a-SiO2/a-HfO2 interface with Ac–Sr oxide interlayer (cation ratio 50:50) / ML-DFT-r2SCAN (remark: a learned potential made the glass; this method failed a lab check; the HfO2 is largely crystalline) / ΔV_th: -0.920 V
CaMo3Pb7O18 [No. 5], (10-1) surface plane, from the bulk band edges / ML-DFT-r2SCAN / ionization energy: 5.66 eV
TaN(100)/ML SnS contact / ML-r2SCAN+rVV10 / unrelaxed work of adhesion: 2.64 J/m^2
Ba4SbAs3S6O4 [No. 8], (010) surface plane, from the bulk band edges / ML-DFT-HSE06 / ionization energy: 4.94 eV
Ta8Sb2O7 [No. 123] / ML-DFT-r2SCAN / K_0: 188 GPa
monolayer ZrS3 on 1T-TaSe2 / ML-r2SCAN+rVV10 / unrelaxed work of adhesion: 0.28 J/m^2
Ca2Pd3AuSn4 [P-4m2], (102) surface / an ML model of the study of adsorption in HSE06 (starting from r2SCAN+rVV10's structures) / DFT-HSE06 adsorption energy of atomic sulfur: -1.31 eV
K2CuAsS4 [Fddd] / ML-B3LYP / low-frequency dielectric constant: 7.7